# Learned estimates of DFT results

compound  symmetry  functional  hole density-of-states effective mass [m_e]
K2HgZr3S8  R3m  ML-r²SCAN+rVV10  2.55
TlGa4I5  Immm  ML-r²SCAN+rVV10  0.59
LiCuO2  C2/m  ML-r2SCAN meta-GGA  4.5
Cs2NaAl3F12  F-43m  ML-r2SCAN meta-GGA  29.1